Properties predicted by machine learning for possibly hypothetical materials (not calculations):

Q: What does ML-r2SCANh give for As₂Rb₂Sn (Ibam, no. 72)?
A: The static dielectric constant ε_0 is 10.

Q: What does ML-r2SCAN and r2SCAN+rVV10 give for GaInSe₃ (P3m1, no. 156)?
A: The static dielectric constant ε_0 is 13.

Task: estimate the ML-r²SCAN result for O₄ScTa (Pbcn, no. 60).
Answer: static dielectric constant ε_0 35

Q: What does ML-r²SCAN give for O₁₅S₃Sr₄Zn₂ (P1̄, no. 2)?
A: The static dielectric constant ε_0 is 11.

Q: What does ML-r²SCAN give for As₂KN₄Na (P1̄, no. 2)?
A: The static dielectric constant ε_0 is 9.

Task: estimate the ML-r2SCAN+rVV10 and HSE06 result for I₄Os (Cmmm, no. 65).
Answer: static dielectric constant ε_0 9

Task: estimate the ML-r2SCAN+rVV10 and HSE06 result for Ba4PbSe5 (I4).
Answer: static dielectric constant ε_0 22

Q: What does ML-r²SCAN give for CaTe (F-43m)?
A: The static dielectric constant ε_0 is 6.2.

Q: What does ML-r²SCAN give for F₃LiV (P6₃22, no. 182)?
A: The static dielectric constant ε_0 is 6.1.

Q: What does ML-r²SCAN give for CuGaMnS₄ (P4₁22, no. 91)?
A: The static dielectric constant ε_0 is 20.

Q: What does ML-r2SCANh give for Cd₂GeSSeSn₂Te₃ (P3m1, no. 156)?
A: The static dielectric constant ε_0 is 52.

Task: estimate the ML-r2SCAN+U and HSE06 result for GaFePdO4 (P-1).
Answer: static dielectric constant ε_0 13

Task: estimate the ML-r2SCAN and r2SCAN+rVV10 result for LiC3O3N3H3Br (R3m).
Answer: static dielectric constant ε_0 4.4

Task: estimate the ML-r²SCAN result for Ag₂BaGeS₄ (I4̄2m, no. 121).
Answer: static dielectric constant ε_0 11

Task: estimate the ML-r²SCAN result for AgO₄ScZn₂ (P3̄m1, no. 164).
Answer: static dielectric constant ε_0 11

Q: What does ML-r2SCAN and HSE06 give for Cu₂F₁₄Hf₂Zn (C2/m, no. 12)?
A: The static dielectric constant ε_0 is 7.